{"compound": "Rh2CoSn", "space_group": "Fm-3m, #225", "system": "V_Rh (q = 0), rhodium-rich environment", "method": "ML-r²SCAN", "unrelaxed defect formation energy [eV]": 1.0}
{"compound": "Mn2Si", "space_group": "Fm-3m, #225", "system": "V_Mn (q = 0), manganese-rich environment", "method": "ML-r²SCAN", "unrelaxed defect formation energy [eV]": 1.3}
{"compound": "SeAs", "space_group": "P-6m2", "system": "neutral As vacancy, As-rich", "method": "ML-r²SCAN", "unrelaxed defect formation energy [eV]": 0.9}
{"compound": "ScNiC2", "space_group": "Amm2", "system": "neutral Sc vacancy, Sc-rich", "method": "ML-r²SCAN", "unrelaxed defect formation energy [eV]": 4.2}
{"compound": "AlNbO4", "space_group": "P2/c, #13", "system": "V_Al (q = 0), aluminum-rich environment", "method": "ML-r²SCAN", "unrelaxed defect formation energy [eV]": 15}
{"compound": "K6NpO6", "space_group": "R-3c", "system": "neutral O vacancy, O-rich", "method": "ML-r²SCAN", "unrelaxed defect formation energy [eV]": 5.0}
{"compound": "TbZn11Al", "space_group": "Pmma, #51", "system": "V_Al (q = 0), aluminum-rich environment", "method": "ML-r²SCAN", "unrelaxed defect formation energy [eV]": 0.9}
{"compound": "Hf4MnBi2", "space_group": "I4/mcm, #140", "system": "V_Hf (q = 0), hafnium-rich environment", "method": "ML-r²SCAN", "unrelaxed defect formation energy [eV]": 2.4}
{"compound": "MgCuF4", "space_group": "I4/mcm, #140", "system": "V_F (q = 0), fluorine-rich environment", "method": "ML-r²SCAN", "unrelaxed defect formation energy [eV]": 5.1}
{"compound": "Lu2RuAl", "space_group": "Amm2, #38", "system": "V_Ru (q = 0), ruthenium-rich environment", "method": "ML-r²SCAN", "unrelaxed defect formation energy [eV]": 1.6}
{"compound": "Ag2HgSnSe4", "space_group": "I-42m, #121", "system": "V_Se (q = 0), selenium-rich environment", "method": "ML-r²SCAN", "unrelaxed defect formation energy [eV]": 2.3}
{"compound": "Sr2NiSi", "space_group": "P2_1/m, #11", "system": "V_Ni (q = 0), nickel-rich environment", "method": "ML-r²SCAN", "unrelaxed defect formation energy [eV]": 0.9}
{"compound": "LaKGe3", "space_group": "P6_3/mmc, #194", "system": "V_La (q = 0), lanthanum-rich environment", "method": "ML-r²SCAN", "unrelaxed defect formation energy [eV]": 4.2}
{"compound": "Be4Nb2O9", "space_group": "P-3c1, #165", "system": "V_Be (q = 0), beryllium-rich environment", "method": "ML-r²SCAN", "unrelaxed defect formation energy [eV]": 10}
{"compound": "Cu6C5N", "space_group": "P3m1, #156", "system": "V_Cu (q = 0), copper-rich environment", "method": "ML-r²SCAN", "unrelaxed defect formation energy [eV]": 0.7}
{"compound": "Mg2PdF6", "space_group": "Cmce, #64", "system": "V_F (q = 0), fluorine-rich environment", "method": "ML-r²SCAN", "unrelaxed defect formation energy [eV]": 5}
{"compound": "HgTiN2", "space_group": "I-42d, #122", "system": "V_Ti (q = 0), titanium-rich environment", "method": "ML-r²SCAN", "unrelaxed defect formation energy [eV]": 13}
{"compound": "LaAl2Zn2", "space_group": "P4/nmm", "system": "neutral Zn vacancy, Zn-rich", "method": "ML-r²SCAN", "unrelaxed defect formation energy [eV]": 1.5}
{"compound": "Tl2Rh2US6", "space_group": "C2/m, #12", "system": "V_S (q = 0), sulfur-rich environment", "method": "ML-r²SCAN", "unrelaxed defect formation energy [eV]": 2.9}
{"compound": "Ti2O2(SO3)", "space_group": "Aem2, #39", "system": "V_O (q = 0), oxygen-rich environment", "method": "ML-r2SCAN+rVV10", "unrelaxed defect formation energy [eV]": 4.3}
{"compound": "CuNiIr2Pd2Pt6", "space_group": "I4mm, #107", "system": "V_Pd (q = 0), palladium-rich environment", "method": "ML-r²SCAN", "unrelaxed defect formation energy [eV]": 1.2}
{"compound": "SrRu3Cu2", "space_group": "P6/mmm", "system": "neutral Cu vacancy, Cu-rich", "method": "ML-r²SCAN", "unrelaxed defect formation energy [eV]": 1.2}
{"compound": "Zr2NbC3", "space_group": "C2, #5", "system": "V_C (q = 0), carbon-rich environment", "method": "ML-r²SCAN", "unrelaxed defect formation energy [eV]": 1.2}
{"compound": "tetragonal Cr2B", "system": "V_Cr (q = 0), chromium-rich environment", "method": "ML-r²SCAN", "unrelaxed defect formation energy [eV]": 3.1}